Estimates, from a fitted model

compound | ML-estimated dielectric constant
K0.2Rb0.8SbF6 = 4.8
Hf0.95Ru0.05O2 = 20
Ba1.75Sr0.25HoNbFe0.018O6.04 = 38
MnCRuO6 = 16
Ba0.85Ni0.15IF = 8
Ba1.6Sr0.4HoNbCe0.018O6.04 = 39
YBe3Si3N7 = 12
Zr3Sn0.95Sr0.05O8 = 23